Neural-network predictions for possibly hypothetical materials.

With ML-DFT (r2SCAN), we obtain for BaGe7Rh3 (R-3c) an interband ε2 (2 eV) of 25.6.
With ML-DFT-PBEsol, we obtain for SnNb3Si4Sb3Te (P4mm) a volume of 19.1 Å³/atom.
Calculations on amorphous Si77Zn18Mg5 oxide with ML-r2SCAN+rVV10 (remark: a learned potential made the glass) yield a mean coordination of the cations of 3.98.
Calculations on Ca10Pb3S20Sn2 (P2/c) (at T = 300 K) with ML-r2SCAN+rVV10 yield a frequency below which heat is carried (50%) of 36.2 cm-1.